Estimated by a model fitted to DFT

ML-estimated r²SCAN+rVV10 run on NbIr(101) [P4/mmm] grown on TeO3(0001) [R-3c] (remark: this method failed a lab check: work of separation) finished: interfacial work of separation = 5.2 J/m²
ML-estimated r²SCAN+rVV10 run on Im-3m V(100) on P-3m1 TiS2(0001) (remark: this method failed a lab check: work of separation) finished: interfacial work of separation = 3.3 J/m²